Machine-learning estimates (not first-principles results).

When FeGe3 [Cmce] is calculated with ML-r2SCAN+rVV10, the direction-averaged coefficient of linear thermal expansion (CLTE) at room temperature is 13.6 ppm/°C.
We ran ML-r2SCAN on MoNiGe [Pnma] and found that its direction-averaged coefficient of linear thermal expansion (CLTE) at room temperature is 9.1 ppm/°C.
We ran ML-r2SCAN, quasi-harmonic to first order on VTiAlGe [F-43m] and found that its r²SCAN orientation-averaged coefficient of linear thermal expansion at room temperature is 11.0 ppm/°C.
When Cr4MoN5 [I4/m] is calculated with ML-r2SCAN, quasi-harmonic to first order, the r²SCAN orientation-averaged coefficient of linear thermal expansion at room temperature is 6.2 ppm/°C.